Estimates for ideal, clean interfaces

Compound & Functional & Remark & Result \\
\hline
I4/mmm ZrH2(101) on P4/mmm PdHg(111) & ML-predicted r2SCAN+rVV10 & - & interface separation energy 2.29 J/m^2 \\
Zr(0001)/Ta$_2$O$_5$(100) stack & ML-predicted r2SCAN+rVV10 & this method failed a lab check: a work of adhesion's change between two substrates & work of interfacial separation per unit area 3.08 J/m^2 \\
SrHg(111) with a SrPd$_2$(111) overlayer & ML-predicted r2SCAN+rVV10 & - & interface separation energy 1.97 J/m^2 \\
Li$_2$S(110) with a V$_3$B$_2$(201) overlayer & ML-predicted r2SCAN+rVV10 & this method failed a lab check: work of separation & interface separation energy 1.62 J/m^2 \\
ZnSiAs$_2$(110) with a NdOCl(001) overlayer & ML-predicted r2SCAN+rVV10 & - & interface separation energy 0.34 J/m^2 \\
MoP(10$\bar{1}$0) with a HfRu(110) overlayer & ML-predicted r2SCAN+rVV10 & - & interface separation energy 4.16 J/m^2 \\
Ag(110) with a CoGe$_2$(110) overlayer & ML-predicted r2SCAN+rVV10 & - & interface separation energy 2.06 J/m^2 \\
NaMgF$_3$(101) with a Pd$_4$S(100) overlayer & ML-predicted r2SCAN+rVV10 & this method failed a lab check: work of separation & interface separation energy 0.75 J/m^2 \\